Surrogate-model predictions

compound	space group	case	theory	result
tetragonal SrTiO$_{3}$	-	F–In defect pair (FO–InTi)	ML-predicted hybrid DFT (HSE06)	binding energy (positive if they attract) (between neutral defects) 3.09 eV
diamond-cubic Ge	Fd-3m	Te on Ge's site next to interstitial Co	ML-hybrid DFT (HSE06)	binding energy (positive if they attract) (Fermi level at mid-gap) -0.67 eV